Estimates, from a fitted model

Columns: ML-estimated melting point [K]; ML-estimated compression modulus [GPa]; ML-estimated total thermal conductivity [W/(m K)]
LuO: 2809, 168, 26.0
Nb19Sn15Au3: 1744, 138, 7.9
ordered ScSe0.5S2.5: 1237, 47.5, 3.19
CsAu3: 1098, 41.1, 22.8
Tl2S3: 663, 23.9, 0.74
SbBr5 (#194): 315, 7.6, 0.81
Cs2Ga3: 813, 22.7, 0.90
Sc2Zn17: 1106, 90, 40.1
As2Hg2O7: 983, 78, 2.66
RbYSe2: 1703, 39.3, 2.42
VCu: 1435, 154, 34.8
Pr3Ga2: 1257, 51, 1.99
K8TiO6: 1127, 38.9, 1.46
Mn3.78Ge0.22: 1470, 130, 5.6
CSe2: 288, 5.8, 4.44
YCd3Sb3: 1050, 45.1, 1.68